Machine-learning estimates, not calculations

## Cu (001) coating on CdF₂ (111) (fluorite structure)
surrogate r2SCAN+rVV10 results
remark: this method failed a lab check: a work of adhesion's change between two substrates
W_sep: 0.85 J/m²

## Pt₆Si₅ (001) [P2₁/m]/ZnTe (100) [F4̄3m]
surrogate r2SCAN+rVV10 results
remark: this method failed a lab check: work of separation
W_sep: 1.28 J/m²

## Cs (110) [Im3̄m]/Zr (0001) [P6₃/mmc]
surrogate r2SCAN+rVV10 results
W_sep: 0.8 J/m²

## SrTl (110) [Pm3̄m]/Cd (101̄1) [P6₃/mmc]
surrogate r2SCAN+rVV10 results
W_sep: 1.37 J/m²

## Pm-3n Mo3Si(100) on Fm-3m Ni(110)
surrogate r2SCAN+rVV10 results
W_sep: 4.87 J/m²

## Cd (0001) coating on Mo₅Si₃ (101) (W5Si3 structure)
surrogate r2SCAN+rVV10 results
remark: this method has passed no lab check, and failed one on pairs that react
W_sep: 2.17 J/m²

## LuPd (100) [Pm3̄m]/ZnTe (100) [F4̄3m]
surrogate r2SCAN+rVV10 results
remark: this method failed a lab check: work of separation
W_sep: 1.83 J/m²

## TaB₂ (0001) [P6/mmm]/Al₂O₃ (112̄3) [R3̄c]
surrogate r2SCAN+rVV10 results
remark: this method failed a lab check: work of separation
W_sep: 2.26 J/m²

## PaAs (100) [Fm3̄m]/SrHg (111) [Pm3̄m]
surrogate r2SCAN+rVV10 results
W_sep: 1.15 J/m²

## Pm-3m TiRu(110) on P63/mmc Co(10-11)
surrogate r2SCAN+rVV10 results
W_sep: 4.58 J/m²

## Cr₃C (011) [Pnma]/Hf₅Te₄ (100) [I4/m]
surrogate r2SCAN+rVV10 results
W_sep: 2.11 J/m²

## Hf₅Te₄ (110) [I4/m]/Sr₂TiO₄ (001) [I4/mmm]
surrogate r2SCAN+rVV10 results
remark: this method failed a lab check: work of separation
W_sep: 1.06 J/m²

## Ag₂BaSnSe₄ (010) [I222]/InP (111)B [F4̄3m]
surrogate r2SCAN+rVV10 results
W_sep: 1.01 J/m²

## CoAl (110) [Pm3̄m]/Co₂MnGe (111) [Fm3̄m]
surrogate r2SCAN+rVV10 results
W_sep: 4.32 J/m²

## Mo₃Ge (111) [Pm3̄n]/Zr₃AlN (010) [Cmcm]
surrogate r2SCAN+rVV10 results
W_sep: 4.11 J/m²

## Fm-3m TiN(100) on Fm-3m CaS(100)
surrogate r2SCAN+rVV10 results
remark: this method failed a lab check: work of separation
W_sep: 0.54 J/m²

## Ag₂GeS₃ (100) [Cmc2₁]/ScVO₄ (100) [I4₁/amd]
surrogate r2SCAN+rVV10 results
W_sep: 0.36 J/m²

## Fm-3m Ni(111) on Pm-3m YPd3(111)
surrogate r2SCAN+rVV10 results
W_sep: 3.39 J/m²

## ZrGe₂ (010) [Cmcm]/BaB₂Se₆ (001) [Cmce]
surrogate r2SCAN+rVV10 results
remark: this method failed a lab check: work of separation
W_sep: 1.47 J/m²

## TiTe₂ (0001) [P3̄m1]/NbIr₃ (110) [Pm3̄m]
surrogate r2SCAN+rVV10 results
W_sep: 2.07 J/m²

## RbGeI₃ (100) [Pm3̄m]/Ga₂O₃ (011̄2) [R3̄c]
surrogate r2SCAN+rVV10 results
W_sep: 0.4 J/m²

## F-43m GaAs(110) on R-3m Bi2Se3(0001)
surrogate r2SCAN+rVV10 results
W_sep: 0.21 J/m²

## R-3m PtCoO2(0001) on Pm-3m ThTe(111)
surrogate r2SCAN+rVV10 results
W_sep: 5.28 J/m²

## Bi₂Te₂S (0001) [R3̄m]/Ba₃V₂O₈ (0001) [R3̄m]
surrogate r2SCAN+rVV10 results
W_sep: 0.27 J/m²